* Cu2CdGeTe2Se2 (C2), Fe on Ge's site: ML-HSE06 (remark: further charges may be stable) (0/-) level relative to the valence band maximum 0.03 eV
* As1 Bi1 Rh2 Zr2 (#6), substitutional O on the Bi site (O_Bi): ML-HSE06 (remark: further charges may be stable) (0/-) level relative to the valence band maximum 0.32 eV
* Zn2TeS (Cm), S on Zn's site: ML-r2SCAN with HSE06 band edges (remark: further charges may be stable) (0/-) level relative to the valence band maximum 1.04 eV
* Ag2Ga2Se3S (C2), F on S's site: ML-HSE06 (remark: further charges may be stable) (0/-) level relative to the valence band maximum 1.36 eV
* thallium carbonate (#12), substitutional N on the O site (N_O): ML-r2SCAN with HSE06 band edges (remark: further charges may be stable) (0/-) level relative to the valence band maximum 1.42 eV
* As4 Ca3 Ga2 (#15), antisite Ga on the As sublattice (Ga_As): ML-DD-RSH-CAM (remark: further charges may be stable) (0/-) level relative to the valence band maximum 0.36 eV
* Al1 In1 O6 Zn3 (#160), substitutional Li on the Zn site (Li_Zn): ML-DD-RSH-CAM (remark: further charges may be stable) (0/-) level relative to the valence band maximum 1.79 eV
* O8 S3 Sr2 (#186), Cu interstitial (Cu_i): ML-r2SCAN with HSE06 band edges (remark: further charges may be stable) (0/-) level relative to the valence band maximum 3.96 eV